Estimates, from a fitted model

Columns: ML-estimated E_g [eV]; ML-estimated maximum zone-centre phonon frequency [THz]
OCl0.1I0.9 | 2.41 21.6
BaGeS3 | 3.06 13.5
Gd2Se1.88S0.12O | 2.31 13.1
GaP0.41Sb0.59 | 1.22 10.6
Li5InSe4 | 2.90 11.3
Bi0.93Na0.07FeO3 | 2.20 19.8
CsHg2Cl5 | 3.79 10.8
Cs4SnI6 | 3.06 3.28
Al0.9B0.1Sb | 1.34 14.5
Y(LiTe)3 | 1.81 9.21
GaCoBO4 | 3.61 35.0
Cr0.98Cd0.02Br2 | 2.81 8.51
Bi2Sb9Cl3O15 | 2.78 20.6
La2Pb4C2I4O9 | 3.21 37.5
Ga0.59In0.41As0.76Sb0.24 | 0.60 7.60
Cr2Si14Bi2AuO6 | 0.78 22.4